At the ML-r2SCAN, quasi-harmonic to first order level, Ni15Zn4Sn in P4/mmm shows a mean linear thermal expansion at 300 K by r2SCAN of 13 10⁻⁶/K. According to ML-r2SCAN, quasi-harmonic to first order, PSn in Pnma has a mean linear thermal expansion at 300 K by r2SCAN of 12 10⁻⁶/K. At the ML-r2SCAN, quasi-harmonic to first order level, Y2AuZn16 in R3m shows a mean linear thermal expansion at 300 K by r2SCAN of 18 10⁻⁶/K. According to ML-r2SCAN, Mg2CuSi3 in C222_1 has a mean linear thermal expansion at 300 K of 14 ppm/K. According to ML-r2SCAN, HfAs in P6_3/mmc has a mean linear thermal expansion at 300 K of 9 ppm/K. According to ML-r2SCAN, Ga4GeS4 in Pa-3 has a mean linear thermal expansion at 300 K of 8 ppm/K. According to ML-r2SCAN, quasi-harmonic to first order, Sc6In5NiBPb in P-62m has a mean linear thermal expansion at 300 K by r2SCAN of 13 10⁻⁶/K. According to ML-r2SCAN, C12H23BrO3 in P-1 has a mean linear thermal expansion at 300 K of 28 ppm/K. According to ML-r2SCAN, zirconium carbide in Fm-3m has a mean linear thermal expansion at 300 K of 6 ppm/K. According to ML-r2SCAN, quasi-harmonic to first order, LaGaSe3 in P6_1 has a mean linear thermal expansion at 300 K by r2SCAN of 12 10⁻⁶/K. According to ML-r2SCAN, quasi-harmonic to first order, alpha-magnesium orthogermanate has a mean linear thermal expansion at 300 K by r2SCAN of 10 10⁻⁶/K. At the ML-r2SCAN level, Ba6GaN5 in C2 shows a mean linear thermal expansion at 300 K of 15 ppm/K. At the ML-r2SCAN, quasi-harmonic to first order level, Co6GeSi in Pmmn shows a mean linear thermal expansion at 300 K by r2SCAN of 13 10⁻⁶/K. According to ML-r2SCAN, quasi-harmonic to first order, Ta6Cu8Ba15 in Fm-3m has a mean linear thermal expansion at 300 K by r2SCAN of 16 10⁻⁶/K. At the ML-r2SCAN, quasi-harmonic to first order level, Hf2Fe4C5 in R-3m shows a mean linear thermal expansion at 300 K by r2SCAN of 7 10⁻⁶/K. According to ML-r2SCAN, Pb4MoTi3O12 in I4mm has a mean linear thermal expansion at 300 K of 7 ppm/K. According to ML-r2SCAN, L12 VPd3 has a mean linear thermal expansion at 300 K of 12 ppm/K. At the ML-r2SCAN, quasi-harmonic to first order level, SrCuTi2O6 in Pmc2_1 shows a mean linear thermal expansion at 300 K by r2SCAN of 9 10⁻⁶/K. According to ML-r2SCAN, quasi-harmonic to first order, Mg3Si21N12O17 in C2/c has a mean linear thermal expansion at 300 K by r2SCAN of 3 10⁻⁶/K. According to ML-r2SCAN+U, CuSe2O6 in I41/a has a mean linear thermal expansion at 300 K of 17 ppm/K. At the ML-r2SCAN, quasi-harmonic to first order level, HfIr6InB in P4/nmm shows a mean linear thermal expansion at 300 K by r2SCAN of 7 10⁻⁶/K. According to ML-r2SCAN, quasi-harmonic to first order, Ta2Mn8Sb2P6C in P6_3/mmc has a mean linear thermal expansion at 300 K by r2SCAN of 12 10⁻⁶/K. According to ML-r2SCAN, quasi-harmonic to first order, Y2AgZn16 in R3m has a mean linear thermal expansion at 300 K by r2SCAN of 18 10⁻⁶/K. At the ML-r2SCAN level, Na2LiNpS4 in P2/m shows a mean linear thermal expansion at 300 K of 26 ppm/K. At the ML-r2SCAN level, Cs2Pb2O3 in I2_13 shows a mean linear thermal expansion at 300 K of 20 ppm/K. According to ML-r2SCAN, quasi-harmonic to first order, ZrNbN2 in R-3m has a mean linear thermal expansion at 300 K by r2SCAN of 7 10⁻⁶/K. At the ML-r2SCAN+U level, SmVO3 in P21/c shows a mean linear thermal expansion at 300 K of 8 ppm/K. According to ML-r2SCAN+rVV10, quasi-harmonic to first order, La4IrTe3 in Cmmm has a mean linear thermal expansion at 300 K by r2SCAN of 11 10⁻⁶/K. At the ML-r2SCAN, quasi-harmonic to first order level, InCu2PdSe4O4 in P4/mmm shows a mean linear thermal expansion at 300 K by r2SCAN of 9 10⁻⁶/K. At the ML-r2SCAN level, Au2SiO3 in Cc shows a mean linear thermal expansion at 300 K of 8 ppm/K. At the ML-r2SCAN, quasi-harmonic to first order level, Hf2NbSb in P4/mmm shows a mean linear thermal expansion at 300 K by r2SCAN of 8 10⁻⁶/K. According to ML-r2SCAN, quasi-harmonic to first order, Sc2NiOs3 in R-3m has a mean linear thermal expansion at 300 K by r2SCAN of 7 10⁻⁶/K.